Compound & Symmetry & Functional & Result \\
\hline
Rb3Pt2S4 & Cmcm & ML-r2SCAN+rVV10 & Drude plasma frequency 1.1 eV \\
LiAg3In & P2_1/m & ML-r2SCAN & Drude plasma frequency 6.8 eV \\
NaSc7SbTe3S4 & Pmmm & ML-r2SCAN & ħω_p (r²SCAN) 2.8 eV \\
ZrAg3P2 & P-3m1 & ML-r2SCAN & Drude plasma frequency 3.3 eV \\